Surrogate-model predictions

According to estimated HSE06, a complex of substitutional Y on the Ga site and the Cu_Ga substitutional defect at nearest-neighbour separation in zinc-blende GaAs (remark: shallow levels aren't counted) has a transition level for 0/-1 relative to the VBM of 0.22 eV.
According to surrogate HSE06, the first-neighbour pair formed by the La_Hf substitutional defect and one S atom in place of a host O atom in polar orthorhombic HfO2 has a pair binding energy at total charge +5 of 1.6 eV.
At the estimated r2SCAN level, Ta migration by the interstitial mechanism in GaN [P63mc] (wurtzite, charge 0) shows a kinetic barrier to long-range diffusion of 1.31 eV.
According to ML-estimated HSE06, the first-neighbour pair formed by the Mo_Al substitutional defect and the Zr_Al substitutional defect in wurtzite AlN has a pair binding energy for a Fermi level at mid-gap of -0.21 eV.
At the ML-HSE06 level, the 1NN complex of P at a site normally held by S with Ge substituting for Mo in bulk 2H-MoS2 shows a charge-conserving binding energy for Ge_Mo(-2) + P_S(-1) → Ge_Mo–P_S(-3) of -0.83 eV.
At the surrogate HSE06 level, the nearest-neighbour pair of substitutional Sn on the C site and the O-on-C substitution in 3C-SiC (remark: shallow levels aren't counted) shows a +2/+1 charge-state transition energy above the VBM of 1.64 eV.
According to ML-DFT-HSE06, a F-for-O substitution next to a vanadium interstitial defect in rutile SnO<sub>2</sub> [P4<sub>2</sub>/mnm] (remark: shallow levels aren't counted) has a (+3/+2) level relative to the valence band maximum of 2 eV.
At the ML-estimated HSE06 level, Re at a site normally held by Ga as a nearest neighbour of an extra H atom between lattice sites in crystalline InGaZnO4, with Ga and Zn ordered in rows (remark: shallow levels aren't counted) shows a transition level above valence band (+5/+4) of 1.08 eV.
According to surrogate HSE06, Li on the Al sublattice and Li substituting for Al on neighbouring sites in α-Al2O3 (remark: shallow levels aren't counted) has a transition level above valence band (-2/-3) of 2.25 eV.
At the ML-HSE06 level, Mg substituting for Zr paired with a Ti atom occupying a Hf site in HfZrO4 [Pc] (an ordered alloy) shows a binding energy of the 0 complex of 0.4 eV.
At the ML-estimated HSE06 level, Ga at a site normally held by B adjacent to one H atom in an interstitial position in c-BN shows a neutral complex dissociation energy of 0.39 eV.
At the estimated HSE06 level, the Cl_C-Te_C complex in diamond (remark: shallow levels aren't counted) shows a transition level below conduction band (+3/+2) of 4.61 eV.
At the ML-predicted HSE06 level, B on Sr's site next to interstitial N in tetragonal SrTiO3 shows a complex binding energy with E_F at the host's own trapped hole's level of 1.73 eV.
At the ML-predicted HSE06 level, the N interstitial with the O_i defect as its nearest neighbour in diamond-cubic Ge [Fd-3m] shows a neutral-state association energy of 1.01 eV.
At the ML-predicted HSE06 level, Ca in place of one Si atom paired with interstitial F in α-quartz SiO2 shows a binding energy when E_F lies at the valence band's top of 1.36 eV.
At the ML-estimated HSE06 level, aluminum in place of one yttrium atom paired with an extra, interstitial potassium atom in bixbyite Y2O3 (remark: shallow levels aren't counted) shows a transition level above valence band (+2/+1) of 0.7 eV.
At the estimated HSE06 level, F on the O site paired with a Cl_i interstitial in A-type La2O3 shows a binding energy (Fermi level at mid-gap) of 0.55 eV.
According to estimated HSE06, Sn substituting for Zn with the Ga-on-Zn substitution as its nearest neighbour in wurtzite ZnO has a binding energy with pair and constituents neutral of -0.05 eV.
According to estimated r2SCAN, C_Si–V_Si pair in the -2 charge state in silicon has a migration barrier of 2.5 eV.
According to ML-predicted HSE06, the nearest-neighbour configuration of the Mn interstitial and a single Ge atom replacing Si in β-Si3N4 has a binding energy (positive if they attract) (Ge_Si(-2) + Mn_i(-1) → Ge_Si–Mn_i(-3)) of 0.02 eV.
At the estimated HSE06 level, a Mo atom occupying a Ga site next to P substituting for O in β-Ga2O3 (remark: shallow levels aren't counted) shows a transition level above valence band (0/-1) of 3.74 eV.
At the surrogate HSE06 level, La on In's site next to La on In's site in CuAu-type InGaAs2 (an ordered alloy) shows a complex binding energy for total charge 0 of -0.09 eV.
According to ML-predicted HSE06, Li on Zr's site next to interstitial F in monoclinic ZrO2 has a binding energy (positive if they attract) (Li_Zr(-1) + F_i(-1) → Li_Zr–F_i(-2)) of 1.41 eV.
According to estimated HSE06, a single Ag atom replacing Ti with an extra O atom between lattice sites as its nearest neighbour in anatase TiO2 [I41/amd] (remark: shallow levels aren't counted) has a transition level above valence band (0/-1) of 1.39 eV.
At the ML-estimated HSE06 level, a nearest-neighbor pair of an extra, interstitial H atom and an extra, interstitial Co atom in rutile GeO2 (remark: shallow levels aren't counted) shows a (+3/+2) level measured from the valence band maximum of 1.8 eV.